These notes report only estimates from a machine-learned model of what the named methods would give, not calculations or measurements. Some random noise has been added.

Q: What is the ML-predicted r2SCAN dopant segregation energy (best interface site relative to the semiconductor interior, negative if the interface is preferred) for the Zr5Te4/Si(110) interface with the Sb_Si substitutional defect (remark: an idealized interface)? A: -0.61 eV.
Density functional theory with ML-predicted r2SCAN puts the work of separation (relaxed, with the impurity staying on whichever surface gives the lower energy) for Fe(110) bonded to Sn-ended 211 MAX-type Zr2SnC(0001) with 8.7 atoms/nm² of O in between (remark: not checked against measurements) at about 0.50 J/m2.
Density functional theory with ML-predicted r2SCAN puts the relaxed interfacial work of separation for In(101) bonded to Si2N2O(010) (sinoite structure) with 5.8e14 H atoms per square centimetre in between (remark: not checked against measurements) at 0.0 J/m2.
With exchange and correlation described by ML-predicted HSE06, the interstitial trapping energy (energy before capture minus energy after, neutral charge states throughout) for the complex formed when an extra Sc atom between lattice sites joins a single InV defect in Si (Fd-3m) is 2.5 eV.
We report the ML-predicted HSE06 binding energy (neutral pair relative to its separate neutral parts, positive if bound) for Al2O3 (R-3c) containing an interstitial Pd atom and a single Si atom replacing O as nearest neighbours as 5.3 eV.
Going by ML-predicted HSE06, the pairing energy (isolated neutral defects minus neutral pair, positive if bound) for one S atom in place of a host Ge atom adjacent to Sr on the Ge sublattice in germanium should be 2.7 eV.
System: silicon containing the Fe_i defect attached to the dopant-decorated vacancy As4V (remark: all defects neutral); functional: ML-predicted HSE06; interstitial trapping energy: about 2.17 eV.
Using ML-predicted r2SCAN, we find that the dopant segregation energy (positive if the dopant prefers the semiconductor interior to every interface site) for Pt2Ge on Si(001) with the Sc interstitial at the interface (remark: an idealized interface) is -3.4 eV.
Applied to a defect pair in diamond with a single Ca atom replacing C next to the Sc interstitial, ML-predicted HSE06 gives the neutral-state binding energy as 8.24 eV.
Our ML-predicted HSE06 estimate of the complex binding energy (sum of the two neutral formation energies minus that of the neutral pair) for a single W adatom as a nearest neighbour of P at a site normally held by S in monolayer MoS2 is about 1.5 eV.
The ML-predicted HSE06 binding energy (energy released when two neutral defects form a neutral pair) for a pair of adjacent defects in InGaZnO4 (P2/m) comprising Na occupying one Zn site and As at a site normally held by O is 1.1 eV.
